O-site C in MoO5Th2 in I4/m, no. 87 (in the growth that favours it most) was studied in ML-r2SCAN with HSE06 band edges (remark: further charges may be stable), where its formation energy with Fermi level at valence band top (charge +1) equals 3.12 eV.
Within ML-r2SCAN+rVV10, Si5AuTe4 in I4/mmm is found to have an interband ε2 (3 eV) of 15.7.